Estimated by a model fitted to DFT

With estimated HSE06, we obtain for a complex of carbon at an oxygen site and copper in place of one hafnium atom in monoclinic HfO2 an energy released by the reaction C_O(+6) + Cu_Hf(-2) → C_O–Cu_Hf(+4) of 4.14 eV.

Calculations on a complex of P in place of one Si atom and Zn at a C site in 4H-SiC (P63mc) with surrogate HSE06 yield a neutral complex dissociation energy of 3.48 eV.

Calculations on niobium migration by the vacancy mechanism in GaN (P63mc) (wurtzite, on Ga's site, paired with a vacancy of Ga, charge -1) with ML-r2SCAN yield a migration barrier of 2.63 eV.

Calculations on the first-neighbour pair formed by Cu substituting for Al and Cu at an interstitial site in alpha-Al2O3 (R-3c) with ML-estimated HSE06 yield a binding energy for Cu_Al(-1) + Cu_i(+1) → Cu_Al–Cu_i(0) of 1.71 eV.